Estimated by a model fitted to DFT

Calculations on a NiAl (110)/CaSnO3 (001) stack with ML-r²SCAN+rVV10 (remark: this method failed a lab check: a work of adhesion's change between two substrates) yield a work of separation of 2 J/m².
Calculations on R-3m Sb(0001) on P-3m1 MgCl2(0001) with ML-r²SCAN+rVV10 (remark: this method failed a lab check: work of separation) yield a work of separation of 0.2 J/m².
Calculations on hexagonal Ti2InN (0001)/fcc Al (110) with ML-r²SCAN+rVV10 yield a work of separation of 3.7 J/m².
With ML-r²SCAN+rVV10, we obtain for tetragonal Nb3Si2 (111)/orthorhombic BeSiN2 (100) (remark: this method failed a lab check: work of separation) a work of separation of 3.1 J/m².
Calculations on I4/mmm TaNi2(001) on Fm-3m Ir(111) with ML-r²SCAN+rVV10 yield a work of separation of 4.8 J/m².
Calculations on cubic BAs (110)/cubic PbSe (100) with ML-r²SCAN+rVV10 yield a work of separation of 0.4 J/m².
Calculations on fcc Al (110)/tetragonal Mo3B2 (201) with ML-r²SCAN+rVV10 yield a work of separation of 3.1 J/m².
With ML-r²SCAN+rVV10, we obtain for tetragonal ZrSiSe (001)/cubic YSe (100) a work of separation of 1 J/m².
With ML-r²SCAN+rVV10, we obtain for hexagonal AlB2 (10-12)/orthorhombic InGaN2 (100) [wurtzite (11-20)] (remark: this method failed a lab check: work of separation) a work of separation of 1.9 J/m².
Calculations on bcc Na (110)/AuCu3-type TmIn3 (100) with ML-r²SCAN+rVV10 yield a work of separation of 1.1 J/m².
With ML-r²SCAN+rVV10, we obtain for 1T-PtTe2 (0001)/orthorhombic PtSi (100) a work of separation of 1 J/m².
With ML-r²SCAN+rVV10, we obtain for rhombohedral Ba3Nb2O8 (01-12)/orthorhombic LaInO3 (100) a work of separation of 1.3 J/m².